Estimates for ideal, clean interfaces

Crystal; Theory; Remark; Work of separation [J/m²]
Os(0001)/HfO2(−111) (baddeleyite structure) interface; ML-r2SCAN+rVV10; this method failed a lab check: a work of adhesion's change between two substrates; 1.5
F-43m InAs(100) on I-42d MgGeAs2(001); ML-r2SCAN+rVV10; -; 2.9
tetragonal CuAu(001) covered by cubic Mo3Ga(110); ML-r2SCAN+rVV10; -; 4.2
cubic Nb3Au(100) covered by tetragonal MoSi2(101); ML-r2SCAN+rVV10; -; 4.3